These notes report only estimates from a machine-learned model of what the named methods would give, not calculations or measurements. Some random noise has been added.

For Sn(100) on wurtzite-type ZnO(10-10) with an amount of Cr equivalent to 1/4 ML where the two meet (remark: not checked against measurements), the relaxed work of separation at the surrogate r2SCAN level of theory is 0.9 J/m2.
In surrogate r2SCAN+rVV10, the relaxed work of separation (impurity left on the energetically preferred surface) associated with the K(110)/Ni2Si(100) (Co2Si structure) junction incorporating H at an areal density of 8.5 nm^-2 (remark: this method has passed no lab check, and failed one on pairs that react) is about 1.43 J/m2.
Surrogate HSE06 neutral complex binding energy for the first-neighbour pair formed by one H atom in an interstitial position and a single Re atom replacing Si in SiGe, ordered as zinc blende (the real alloy is random): 2.7 eV.
Property: binding energy; system: substitutional Hf on the Si site in the first coordination shell of interstitial Ag in silicon (remark: all defects neutral); surrogate HSE06 value: 2.5 eV.
Within the surrogate r2SCAN+rVV10 approximation, the work of separation for MoSi-ended Mo3Si(001) (A15 structure) covered first with 7.4e14 N atoms per square centimetre and then with Sn(100) (remark: this method has passed no lab check, and failed one on pairs that react) takes the value about 1.0 J/m2.
Within surrogate r2SCAN, the interface segregation energy for Sn on a host lattice site at the interface of VPt (relaxed from COD 1538690) on SiGe(110) (remark: an idealized interface) comes to -0.4 eV.
Q: What is the surrogate HSE06 binding energy (energy released when two neutral defects form a neutral pair) for one Si atom in place of a host O atom directly beside the Si_O substitutional defect in Ga2O3? A: about -1.1 eV.
For an interstitial Ti atom held at the vacancy-dopant cluster Si2V in Ge, the sequential binding energy (energy with which the preformed neutral cluster holds one further neutral interstitial) expected from surrogate HSE06 is 3.64 eV.
The neutral-pair binding energy obtained with surrogate HSE06 for the Ag-on-Ge substitution in the first coordination shell of an extra O atom between lattice sites in germanium is 0.6 eV.
Modelling Ge at a site normally held by Zr as a nearest neighbour of the Sn_Zr substitutional defect in monoclinic ZrO2 with surrogate HSE06, one finds that the binding energy (energy released when two neutral defects form a neutral pair) is 0.27 eV.
